Estimated by a model fitted to DFT

Crystal & Theory & Remark & Work of separation [J/m2] \\
\hline
tetragonal MnIr(101)/trigonal TiS₂(0001) junction & surrogate r2SCAN+rVV10 & this method failed a lab check: work of separation & 1.7 \\